formula, symmetry, theory, least unscreened plasma energy over polarisations [eV]
tetragonal ZrGeGa, No. 129, ML-r²SCAN, 3.6